Estimates for ideal, clean interfaces

## I4/mmm HfH$_2$(112) on a P4/nmm BaHI(001) substrate
surrogate r2SCAN+rVV10 results
remark: this method failed a lab check: work of separation
work of separation: 0.4 J/m²

## Pb(111)/LaAlO$_3$(10−14) interface
surrogate r2SCAN+rVV10 results
remark: this method failed a lab check: a work of adhesion's change between two substrates
work of separation: 0.5 J/m²

## I4/mmm Pa(110) on a P-42$_1$m BaSe$_3$(100) substrate
surrogate r2SCAN+rVV10 results
remark: this method failed a lab check: work of separation
work of separation: 3.8 J/m²

## Fm-3m NaH(100) on I41/amd ScVO4(101)
surrogate r2SCAN+rVV10 results
work of separation: 0.9 J/m²

## Fm-3m Ag(111) on a Pm-3m VRh$_3$(100) substrate
surrogate r2SCAN+rVV10 results
work of separation: 3.3 J/m²

## I4mm BaSrTi$_2$O$_6$(110) [perovskite (100)] on a R-3 CaSnO$_3$(10-14) substrate
surrogate r2SCAN+rVV10 results
work of separation: 1.4 J/m²

## Pmmn Ag$_3$Sn(100) on an Im-3m W(100) substrate
surrogate r2SCAN+rVV10 results
work of separation: 3.3 J/m²

## Fm-3m Al(100) on R-3m Ge4As2Te7(0001)
surrogate r2SCAN+rVV10 results
remark: this method failed a lab check: work of separation
work of separation: 0.7 J/m²

## P6$_3$/mmc Tm(0001) on a Fm-3m SnF$_3$(110) substrate
surrogate r2SCAN+rVV10 results
remark: this method failed a lab check: work of separation
work of separation: 4.2 J/m²

## Fm-3m NdS(100) on P4/nmm TaMoN(001)
surrogate r2SCAN+rVV10 results
work of separation: 1.2 J/m²

## Fm-3m NbC(100) on a F-43m CdSe(110) substrate
surrogate r2SCAN+rVV10 results
remark: this method failed a lab check: work of separation
work of separation: 0.7 J/m²

## Im-3m Li(110) on a Cmc2$_1$ BaZnF$_4$(010) substrate
surrogate r2SCAN+rVV10 results
remark: this method failed a lab check: work of separation
work of separation: 0.8 J/m²

## Im-3m Ta(110) on an Im-3m Fe(100) substrate
surrogate r2SCAN+rVV10 results
work of separation: 5.1 J/m²

## Pm-3m YZn(111) on I4/mmm MoSi2(001)
surrogate r2SCAN+rVV10 results
work of separation: 2.9 J/m²

## P63/mmc Cd(10-10) on Pnma K2SO4(001)
surrogate r2SCAN+rVV10 results
remark: this method failed a lab check: work of separation
work of separation: 0.3 J/m²

## F-43m SiC(111)B on a P-3m1 MgBe$_2$N$_2$(0001) substrate
surrogate r2SCAN+rVV10 results
work of separation: 2.4 J/m²